A fitted model's guesses for possibly hypothetical materials (not first-principles results).

hexagonal GdSc3MnTe4O18 (space group P6_3/mmc) by ML-r2SCAN+U and HSE06 → highest LO frequency of the IR-active modes 817 1/cm
orthorhombic Ba2InSbS5 (space group Pnma) by ML-r2SCAN and r2SCAN+rVV10 → highest LO frequency of the IR-active modes 359 1/cm
monoclinic Ba2Y2S5 (space group P2_1/m) by ML-r2SCAN+rVV10 and r2SCAN → highest LO frequency of the IR-active modes 351 1/cm
tetragonal Ca4CoO6 (space group P-4b2) by ML-r²SCAN → highest LO frequency of the IR-active modes 652 1/cm
orthorhombic MnBTeS (space group I2_12_12_1) by ML-r²SCAN → highest LO frequency of the IR-active modes 674 1/cm
monoclinic YSiCl7 (space group P2_1/m) by ML-r²SCAN → highest LO frequency of the IR-active modes 597 1/cm
Bi2SeTe2 (space group P1) by ML-r2SCAN and r2SCAN+rVV10 → highest LO frequency of the IR-active modes 166 1/cm
HfGe2O6 (space group P-3m1) by ML-r2SCAN+rVV10 and r2SCAN → highest LO frequency of the IR-active modes 831 1/cm
Rb3Y2H9 (space group R-3c) by ML-r2SCAN+rVV10 and r2SCAN → highest LO frequency of the IR-active modes 1352 1/cm
MoSeO (space group P63mc) by ML-r2SCAN and r2SCAN+rVV10 → highest LO frequency of the IR-active modes 622 1/cm
orthorhombic Cs2ZnBi2 (space group Cmcm) by ML-r2SCAN+rVV10 and r2SCAN → highest LO frequency of the IR-active modes 190 1/cm
rhombohedral CaTi(H2AsO2)6 (space group R-3) by ML-r2SCAN+rVV10 and r2SCAN → highest LO frequency of the IR-active modes 2751 1/cm
orthorhombic CaLaPO4 (space group Cmcm) by ML-r²SCAN → highest LO frequency of the IR-active modes 967 1/cm
monoclinic ReO2Cl3 (space group P2_1/c) by ML-r2SCAN+rVV10 and r2SCAN → highest LO frequency of the IR-active modes 1081 1/cm
monoclinic YF3 (space group Cm) by ML-r²SCAN → highest LO frequency of the IR-active modes 535 1/cm
trigonal BaCa2As2 (space group P-3m1) by ML-r2SCAN and r2SCAN+rVV10 → highest LO frequency of the IR-active modes 245 1/cm